## Sr2ZnSiS5 [Pnma]
ML-r2SCAN+rVV10 results
bulk modulus of elasticity: 45 GPa

## monoclinic La8Cu2Al [C2/m]
ML-DFT-r2SCAN results
bulk modulus of elasticity: 34 GPa